Surrogate-model predictions

formula & symmetry & case & theory & remark & result \\
\hline
monoclinic HfO2 & P21/c & first-neighbour pair formed by Si at a site normally held by Hf and the Br_O substitutional defect & ML-estimated HSE06 & - & pair binding energy (Br_O(+3) + Si_Hf(0) → Br_O–Si_Hf(+3)) 1.76 eV \\
α-Al2O3 & - & Al vacancy beside Sc replacing an Al atom & estimated HSE06 & shallow levels aren't counted & thermodynamic -1/-2 level above the valence band 1.81 eV \\
sinoite (Si2N2O) & - & nearest-neighbor pair of a lithium interstitial and titanium in place of one silicon atom & ML-predicted HSE06 & - & binding energy for Ti_Si(-1) + Li_i(0) → Ti_Si–Li_i(-1) 2.03 eV \\
wurtzite AlN & P63mc & Li on Al's site next to a vacancy of Al & surrogate HSE06 & - & binding energy for Li_Al(0) + v_Al(+1) → Li_Al–v_Al(+1) 1.34 eV \\
3C-SiC & - & -1 state of H_C bound to a nearest-neighbour C vacancy & ML-r2SCAN & - & migration barrier 3.15 eV \\
Y2O3 & - & As_int carrying total charge +5, bixbyite & surrogate r2SCAN & - & energy barrier for diffusion (excluding formation) 2.06 eV \\
β-Ga2O3 & C2/m & complex of a vacancy on the gallium site and a nitrogen interstitial & ML-predicted HSE06 & shallow levels aren't counted & +1/0 thermodynamic level (from VBM) 1.58 eV \\
GaAs & F-43m & migration of interstitial barium, zinc-blende, charge +2 & ML-estimated HSE06 & - & migration barrier 1.35 eV \\
wurtzite GaN & P63mc & nearest-neighbour configuration of interstitial Cu and a single Ni atom replacing Ga & ML-estimated HSE06 & shallow levels aren't counted & ε(+1/0) referenced to the valence band edge 1.02 eV \\
α-quartz SiO2 & - & extra, interstitial F atom beside a C interstitial & ML-estimated HSE06 & - & energy released by the reaction C_i(0) + F_i(-1) → C_i–F_i(-1) 1 eV \\
InGaZnO4 & P2/m & Mn_int, q = 0, ordered crystalline & ML-predicted r2SCAN & - & energy barrier for diffusion (excluding formation) 0.45 eV \\
cubic In2O3 & - & La at a site normally held by In directly beside substitutional Se on the O site & ML-estimated HSE06 & - & binding energy associated with La_In(0) + Se_O(+4) → La_In–Se_O(+4) 0.36 eV \\
β-Si3N4 & - & Si_N substitutional defect as a nearest neighbour of one K atom in an interstitial position & ML-HSE06 & - & binding energy (positive if they attract) (Si_N(+1) + K_i(+1) → Si_N–K_i(+2)) -0.46 eV \\
rutile SnO2 & - & one Zr atom in place of a host Sn atom as a nearest neighbour of Zn occupying one Sn site & surrogate HSE06 & - & binding energy (positive if they attract) (Zn_Sn(0) + Zr_Sn(0) → Zn_Sn–Zr_Sn(0)) 0.56 eV \\
diamond & - & complex of B substituting for C and the C monovacancy at nearest-neighbour separation & ML-predicted HSE06 & shallow levels aren't counted & transition level above valence band (+1/0) 0.94 eV \\
monoclinic ZrO2 & - & one Nb atom in place of a host Zr atom as a nearest neighbour of one Nb atom in place of a host Zr atom & ML-HSE06 & - & defect-pair binding energy for Nb_Zr(0) + Nb_Zr(+1) → Nb_Zr–Nb_Zr(+1) 0.11 eV \\
zinc-blende CdTe & - & interstitial Ru atom in the +3 charge state & ML-predicted r2SCAN & - & activation energy for migration 0.86 eV \\
HfSiO4 & I41/amd & As on the O sublattice paired with Na occupying one Hf site at nearest-neighbour distance & ML-HSE06 & - & neutral complex dissociation energy 6.13 eV \\
zinc-blende SiGe & - & interstitial C atom paired with O substituting for Ge at nearest-neighbour distance, an ordered alloy & ML-HSE06 & shallow levels aren't counted & energy of the 0/-1 transition below the conduction band bottom 0.08 eV \\
litharge-type SnO & - & Na substituting for Sn as a nearest neighbour of one Si atom in place of a host Sn atom & ML-predicted HSE06 & shallow levels aren't counted & 0/-1 thermodynamic level (from VBM) 0.1 eV \\
zircon, ZrSiO4 & - & Ca occupying one Zr site paired with a vacancy on the Zr sublattice at nearest-neighbour distance & ML-predicted HSE06 & shallow levels aren't counted & -2/-4 charge-state transition energy above the VBM 2.2 eV \\
zinc-blende InP & - & Ge on In's site next to a vacancy of In & ML-HSE06 & shallow levels aren't counted & CBM-referenced depth of ε(+1/0) 1.15 eV \\
silicon & - & In on Si's site next to Pd on Si's site & ML-predicted HSE06 & shallow levels aren't counted & 0/-1 thermodynamic level (from VBM) 0.76 eV \\
WS2 & - & P_i^+1, bulk 2H & ML-predicted r2SCAN & - & kinetic barrier to long-range diffusion 1 eV \\
cubic BN & - & Co at an interstitial site in the first coordination shell of the H interstitial & ML-estimated HSE06 & - & defect-pair binding energy for Co_i(+1) + H_i(0) → Co_i–H_i(+1) 1.36 eV \\
2H-WSe2 & - & C_Se-Li_i pair & ML-estimated HSE06 & - & complex binding energy, C_Se(-1) + Li_i(+1) → C_Se–Li_i(0) 0.73 eV \\
fluorite CaF2 & - & vacancy-assisted Nb on Ca sites (with V_Ca) in the 0 charge state & ML-predicted r2SCAN & - & energy barrier for diffusion (excluding formation) 2.77 eV \\
Hf0.5Zr0.5O2 in hafnia's polar orthorhombic form, with Hf and Zr in alternate (001) planes & - & Be on Hf's site next to W on Hf's site & ML-estimated HSE06 & shallow levels aren't counted & +1/0 ionization level above the VBM 1.04 eV \\
rock-salt MgO & - & Fe_Mg substitutional defect next to Ga on the Mg sublattice & estimated HSE06 & shallow levels aren't counted & thermodynamic -1/-2 level above the valence band 6.41 eV \\
germanium & - & extra, interstitial lithium atom paired with interstitial lithium & ML-predicted HSE06 & - & binding energy of the complex formed via Li_i(+1) + Li_i(+1) → Li_i–Li_i(+2) -0.24 eV \\
zinc-blende GaP & - & Hf-on-Ga substitution and F at a site normally held by P side by side & ML-HSE06 & - & binding energy for F_P(+2) + Hf_Ga(+1) → F_P–Hf_Ga(+3) -0.39 eV \\
wurtzite BeO & - & F_O substitution next to a La_Be substitution & ML-estimated HSE06 & shallow levels aren't counted & (0/-2) level measured from the valence band maximum 7.8 eV \\